Machine-learning estimates for possibly hypothetical materials.

crystal & method & remark & work of separation [J/m²] \\
\hline
P6322 CaTa4O11(11-20) on C2/c V2Se9(110) & ML-r2SCAN+rVV10 & this method failed a lab check & 0.7 \\
cubic Li3Sb(100)/orthorhombic CdP2(100) & ML-r2SCAN+rVV10 & this method failed a lab check & 0.9 \\
Fm-3m LiF(100) on C2/m Ni3Sn4(20-1) & ML-r2SCAN+rVV10 & this method failed a lab check & 0.4 \\
F-43m ZnS(110) on P63/mmc CuAlO2(11-20) & ML-r2SCAN+rVV10 & this method failed a lab check & 0.7 \\
cubic CdS(100)/SiC(100) (F-43m) & ML-r2SCAN+rVV10 & this method failed a lab check & 3.8 \\
tetragonal Mo5Ge3(100)/hexagonal Ru(10-10) & ML-r2SCAN+rVV10 & this method failed a lab check & 4.4 \\
rhombohedral Sb2Te2Se(0001)/hexagonal Mg(0001), fit 2 & ML-r2SCAN+rVV10 & this method failed a lab check & 0.5 \\
orthorhombic Bi2GeO5(100)/cubic Ca(100) & ML-r2SCAN+rVV10 & this method failed a lab check & 3.5 \\
P4/nmm SrTiN2(001) on I-42d MgGeP2(001) & ML-r2SCAN+rVV10 & this method failed a lab check & 1.1 \\
rhombohedral TeO3(01-12)/tetragonal BaHBr(001) & ML-r2SCAN+rVV10 & this method failed a lab check & 1.1 \\
W(110) (Im-3m)/orthorhombic CaSnO3(010) & ML-r2SCAN+rVV10 & this method failed a lab check & 3.1 \\
tetragonal XeF2(101)/cubic Nb3Al2C(100) & ML-r2SCAN+rVV10 & this method failed a lab check & 4.3 \\
hexagonal Be(0001)/cubic V(110) & ML-r2SCAN+rVV10 & this method failed a lab check & 4.7 \\
tetragonal HfO2(001)/cubic TiN(100) & ML-r2SCAN+rVV10 & this method failed a lab check & 1.5 \\
cubic CaSe(100)/rhombohedral Zr3O(0001) & ML-r2SCAN+rVV10 & this method failed a lab check & 1.6 \\
hexagonal MoTe2(0001)/cubic YRh2(111) & ML-r2SCAN+rVV10 & this method failed a lab check & 1.5 \\
orthorhombic ZrSi2(010)/orthorhombic Y3TaO7(100) & ML-r2SCAN+rVV10 & this method failed a lab check & 1.5 \\
orthorhombic SrZrO3(010)/tetragonal InGaP2(100) [zincblende (110)] & ML-r2SCAN+rVV10 & this method failed a lab check & 0.9 \\
cubic Cu(100)/hexagonal ZrTe(10-10) & ML-r2SCAN+rVV10 & this method failed a lab check & 1.3 \\
tetragonal SnF4(001)/monoclinic TaAs2(20-1) & ML-r2SCAN+rVV10 & this method failed a lab check & 0.6 \\
tetragonal CuAl2(101)/monoclinic CuNbO3(110) & ML-r2SCAN+rVV10 & this method failed a lab check & 1.5 \\
P63/m Ba4Ta2O9(10-10) on P42/mnm MgF2(100) & ML-r2SCAN+rVV10 & this method failed a lab check & 0.5 \\
cubic BAs(110)/orthorhombic ZrO2(100) & ML-r2SCAN+rVV10 & this method failed a lab check & 1.5 \\
I4/mmm ZrH2(112) on R-3m KPrO2(0001) & ML-r2SCAN+rVV10 & this method failed a lab check & 0.3 \\